Properties predicted by machine learning for known or invented materials (not simulated directly):

NaSnPO₃F(OH) homobilayer by ML-r2SCAN+rVV10 (remark: this method failed a lab check) -> work of separation 0.565 J/m²
CdAl₂Te₄ homobilayer by ML-r2SCAN+rVV10 (remark: this method failed a lab check) -> work of separation 0.248 J/m²
VO(OH)₂ homobilayer by ML-r2SCAN+rVV10 (remark: this method failed a lab check) -> work of separation 0.933 J/m²
PbO homobilayer by ML-r2SCAN+rVV10 (remark: this method failed a lab check) -> work of separation 0.352 J/m²
OsSeS homobilayer by ML-r2SCAN+rVV10 (remark: this method failed a lab check) -> work of separation 0.440 J/m²
SnCl₂ homobilayer by ML-r2SCAN+rVV10 (remark: this method failed a lab check) -> work of separation 0.247 J/m²
HfReTe₄ homobilayer by ML-r2SCAN+rVV10 (remark: this method failed a lab check) -> work of separation 0.343 J/m²
HfS₂ homobilayer by ML-r2SCAN+rVV10 (remark: this method failed a lab check) -> work of separation 0.273 J/m²
CrPS₄ homobilayer by ML-r2SCAN+rVV10 (remark: this method failed a lab check) -> work of separation 0.254 J/m²
CoS homobilayer by ML-r2SCAN+rVV10 (remark: this method failed a lab check) -> work of separation 0.412 J/m²
ZrSnTe homobilayer by ML-r2SCAN+rVV10 (remark: this method failed a lab check) -> work of separation 0.465 J/m²
Ni₂PTe₂ homobilayer by ML-r2SCAN+rVV10 (remark: this method failed a lab check) -> work of separation 0.361 J/m²
MnS homobilayer by ML-r2SCAN+rVV10 (remark: this method failed a lab check) -> work of separation 0.381 J/m²
CaAsSe₄ homobilayer by ML-r2SCAN+rVV10 (remark: this method failed a lab check) -> work of separation 0.275 J/m²
bilayer AgCN2H3 by ML-r2SCAN+rVV10 (remark: this method failed a lab check) -> work of separation 0.357 J/m²
AgInP₂Se₆ homobilayer by ML-r2SCAN+rVV10 (remark: this method failed a lab check) -> work of separation 0.266 J/m²
TaO₂I homobilayer by ML-r2SCAN+rVV10 (remark: this method failed a lab check) -> work of separation 0.275 J/m²
Nb₃RhSe₈ homobilayer by ML-r2SCAN+rVV10 (remark: this method failed a lab check) -> work of separation 0.356 J/m²
VSnS₄ homobilayer by ML-r2SCAN+rVV10 (remark: this method failed a lab check) -> work of separation 0.297 J/m²
TaTcTe₄ homobilayer by ML-r2SCAN+rVV10 (remark: this method failed a lab check) -> work of separation 0.346 J/m²
PbP₂S₆ homobilayer by ML-r2SCAN+rVV10 (remark: this method failed a lab check) -> work of separation 0.232 J/m²
NbFeTe₄ homobilayer by ML-r2SCAN+rVV10 (remark: this method failed a lab check) -> work of separation 0.365 J/m²
bilayer Nb2CuS4 by ML-r2SCAN+rVV10 (remark: this method failed a lab check) -> work of separation 0.404 J/m²
CoS₂ homobilayer by ML-r2SCAN+rVV10 (remark: this method failed a lab check) -> work of separation 0.711 J/m²